# Predictions of a model fitted to DFT

Task: estimate the ML-DFT-r2SCAN result for a (110)-oriented Ra<sub>4</sub>BaO<sub>5</sub> surface [I4/m] (from the bulk band edges).
Answer: IP 2.96 eV

Task: estimate the ML-r2SCAN+rVV10 with HSE06 band edges result for Sb<sub>2</sub>Te<sub>3</sub> monolayer on a TaN(110) electrode (remark: this method failed a lab check).
Answer: Schottky barrier to the conduction band -0.16 eV

Q: What does ML-DFT-r2SCAN give for the interface between crystalline Nb<sub>3</sub>HfC<sub>4</sub> and HfSiO<sub>4</sub> (remark: a learned potential made the glass)?
A: The work of adhesion W<sub>ad</sub> for rigid separation is 1.14 J/m².

Q: What does ML-DFT-HSE06 give for O on P's site in RuP4 [P-1] (remark: further charges may be stable)?
A: The transition level ε(0/-1) measured from the VBM is 1.47 eV.

Q: What does ML-DFT-r2SCAN give for W<sub>4</sub>Fe<sub>5</sub>B<sub>6</sub> [P4/mbm]?
A: The estimated bandgap is 0.00 eV.

Q: What does ML-r2SCAN with HSE06 band edges give for Cu<sub>i</sub> in loellingite FeAs<sub>2</sub> (growth conditions giving the lowest defect formation energy) (remark: further charges may be stable)?
A: The formation energy with the Fermi level at midgap is 1.99 eV.

Task: estimate the ML-DFT-r2SCAN result for SrFe<sub>2</sub>O<sub>4</sub> [P-3m1].
Answer: average linear thermal expansion coefficient at 300 K 7.8 ppm/K

Task: estimate the ML-DFT-HSE06 result for C<sub>10</sub>H<sub>10</sub>CrO<sub>5</sub>S [P-1].
Answer: estimated bandgap 3.56 eV

Task: estimate the ML-r2SCAN+rVV10 result for amorphous (Ta<sub>2</sub>O<sub>5</sub>)<sub>0.94</sub>(Bi<sub>2</sub>O<sub>3</sub>)<sub>0.06</sub> (remark: a learned potential made the glass).
Answer: dens. 7.60 g/cm³

Q: What does ML-DFT-r2SCAN give for one palladium and one tellurium atom with their lattice sites swapped in Te<sub>3</sub>Mo<sub>2</sub>Pd<sub>20</sub> [I4/m] (charge: 0)?
A: The close anti-site pair energy is 1.29 eV.

Task: estimate the ML-r2SCAN+D3 result for amorphous Ga<sub>11</sub>Sb<sub>40</sub>Te<sub>37</sub>Se<sub>12</sub> (at.%) (remark: a learned potential made the glass).
Answer: energy of formation per atom -0.10 eV atom⁻¹

Task: estimate the ML-r2SCAN+rVV10 result for antifluorite Mg<sub>2</sub>Si(111) on top of cubic CdTe(111)B (remark: this method failed a lab check).
Answer: work of separation (WoS) 0.92 J/m²

Task: estimate the ML-DFT-r2SCAN result for amorphous (MgO)<sub>0.701</sub>(Al<sub>2</sub>O<sub>3</sub>)<sub>0.299</sub> (remark: a learned potential made the glass).
Answer: low-frequency dielectric constant 9.2

Q: What does ML-r2SCAN+rVV10 give for amorphous (Y<sub>2</sub>O<sub>3</sub>)<sub>0.68</sub>(Al<sub>2</sub>O<sub>3</sub>)<sub>0.32</sub> (remark: a learned potential made the glass)?
A: The Young's modulus of elasticity is 117 GPa.

Task: estimate the ML-r2SCAN+rVV10 with HSE06 band edges result for orthorhombic ThS<sub>2</sub>(001)/trigonal AgScSe<sub>2</sub>(0001), coincidence cell 2.
Answer: valence-band edge of ThS<sub>2</sub> above that of AgScSe<sub>2</sub> -0.59 eV

Q: What does ML-DFT-r2SCAN give for amorphous Si<sub>0.48</sub>Ta<sub>0.35</sub>Al<sub>0.17</sub>O<sub>1.469</sub>N<sub>0.414</sub> (remark: a learned potential made the glass)?
A: The estimated E<sub>g</sub> (with band tails) is 2.72 eV.